Approximate values from a learned model for known or invented materials (not first-principles results).

With ML-r2SCAN+rVV10, we obtain for Os(0001) on N-ended Ta2N(−12−11) (ε-Fe2N structure) (remark: this method failed a lab check) a work of separation of 4.2 J/m².

Calculations on Li(110) on La2SiO5(−101) (X1 oxyorthosilicate structure) with ML-r2SCAN+rVV10 with HSE06 band edges yield a Φ_Bn of 1.3 eV.